Machine-learning estimates for known or invented materials (not simulated directly)

We ran ML-r2SCAN on amorphous 53.7Ta2O5·31.5Al2O3·14.8TiO2 (remark: a learned potential made the glass) and found that its formation energy is -3.0 eV/atom.
When AlPSe (#12) (300 K) is calculated with ML-r2SCAN+rVV10, the isotopically pure lattice thermal conductivity is 12 W/(m K).